Output of a DFT surrogate for materials that may not exist (not simulated directly):

With ML-r²SCAN+rVV10, we obtain for amorphous germanium-tellurium-selenium (23 at.% Ge, 11 at.% Te and 66 at.% Se) (remark: a learned potential made the glass) an energy of formation ΔEf of -0.11 eV atom⁻¹.
With ML-r²SCAN+rVV10, we obtain for amorphous silicon-arsenic-sulfur (37 at.% Si, 22 at.% As and 41 at.% S) (remark: a learned potential made the glass) an energy of formation ΔEf of -0.31 eV atom⁻¹.
Calculations on amorphous Al₃₀.₂P₃.₈Ti₃.₈O₆₂.₃ with ML-r²SCAN+rVV10 (remark: a learned potential made the glass) yield an energy of formation ΔEf of -3.14 eV atom⁻¹.
Calculations on amorphous germanium-tellurium-selenium (31 at.% Ge, 20 at.% Te and 49 at.% Se) with ML-r²SCAN+rVV10 (remark: a learned potential made the glass) yield an energy of formation ΔEf of -0.12 eV atom⁻¹.